We used a machine-learned model to estimate what the named method would give for every value below; these are not calculations or measurements. Some random noise has been added.

ML-estimated r2SCAN dopant segregation energy (best interface site relative to the semiconductor interior, negative if the interface is preferred) for interstitial Li at the Ni3Ge/Si(110) interface (remark: an idealized interface): about -1.2 eV.
Property: solute segregation energy (energy with the dopant at its preferred interface site less that with it in the semiconductor); system: a single C atom replacing Ge located at the Ge(001)/Au boundary (remark: an idealized interface); ML-estimated r2SCAN value: -0.2 eV.
[ML-estimated r2SCAN] The dopant segregation energy (positive if the dopant prefers the semiconductor interior to every interface site) for the Yb3Si5 (AlB2 type with ordered vacancies)/Ge(001) heterointerface hosting one vanadium atom in an interstitial position (remark: an idealized interface) is -1.4 eV.
Density functional theory with ML-estimated r2SCAN puts the interfacial segregation energy (energy at the preferred interface site, taking the semiconductor interior as zero) for an extra H atom between lattice sites at the interface of Si(111) with an overlayer of Au3Zn (remark: an idealized interface) at -0.7 eV.
Note on Zn at a site normally held by Si at the Si(110) face beneath a layer of Mo3Ge (A15) (remark: an idealized interface): segregation energy (minimum dopant energy over interface sites minus its energy within the semiconductor) with ML-estimated r2SCAN is about -1.8 eV.
The ML-estimated r2SCAN minimum segregation energy (interface minus semiconductor interior, at the most favourable site) for a single Al interstitial at the interface of SiGe(001) with an overlayer of Er (remark: an idealized interface) is -2.92 eV.
For substitutional Sb where LaGa2 meets Si(110) (remark: an idealized interface), we find the ML-estimated r2SCAN interfacial segregation energy to be -1.5 eV.
Modelling the As_Si substitutional defect at the boundary between Si(001) and a film of amorphous Ta0.7Ga0.3O2.2 (remark: an idealized interface; a learned potential made the glass) with ML-estimated r2SCAN, one finds that the interface segregation energy (referenced to the dopant inside the semiconductor, negative if the best interface site attracts it) is -0.5 eV.
We report the ML-estimated r2SCAN interface segregation energy (lowest-energy interface site minus semiconductor bulk site) for the Zr5Te4 (relaxed from COD 8101423)/Si(110) heterointerface hosting the O_i defect (remark: an idealized interface) as about -1.3 eV.
The ML-estimated r2SCAN prediction for the segregation energy per dopant atom of interstitial Ti at the interface of Si(001) with an overlayer of TiB (remark: an idealized interface) is about -2.2 eV.
Going by ML-estimated r2SCAN, the segregation energy (minimum dopant energy over interface sites minus its energy within the semiconductor) for the Pd2Si (Fe2P type)/Ge(111) heterointerface hosting a substitutional Zn atom (remark: an idealized interface) should be -0.7 eV.
The segregation energy that ML-estimated r2SCAN assigns to an interface between Yb and SiGe(110) containing interstitial Mn (remark: an idealized interface) is -1.68 eV.
The ML-estimated r2SCAN data give the minimum segregation energy (interface minus semiconductor interior, at the most favourable site) for an interstitial F atom in the interfacial region of amorphous Sc2O3/Si3Ge(001) (remark: an idealized interface; a learned potential made the glass) as -2.2 eV.
For the segregation energy per dopant atom for the HfGe/Si(001) interface with interstitial Sc (remark: an idealized interface), the ML-estimated r2SCAN value is -3.0 eV.
This section concerns interstitial Cr placed at the LaIr5-on-Si(111) interface (remark: an idealized interface), whose segregation energy (final minus initial energy as the dopant leaves the semiconductor interior for the best interface site) in ML-estimated r2SCAN is about -1.1 eV.
For Mg occupying one Si site at the plane of contact between Zn (hcp) and Si(001) (remark: an idealized interface), the best-site segregation energy expected from ML-estimated r2SCAN is -2.9 eV.
In the case of MnSi (FeSi type) on SiGe(001) with the Mo_i defect at the interface (remark: an idealized interface), the segregation energy per atom (most stable interface position minus a position inside the semiconductor) from ML-estimated r2SCAN is -2.23 eV.
What does ML-estimated r2SCAN give for the segregation energy (best interface site versus semiconductor bulk, negative values favour pile-up) of ZrW2 on Si(001) with the Ag interstitial at the interface (remark: an idealized interface)? -1.90 eV.
